Values estimated by a neural network for materials that may not exist (not first-principles results)

Ca2P3 in P2_1/c / ML-r2SCAN+rVV10 / electron band mass 0.8 m_e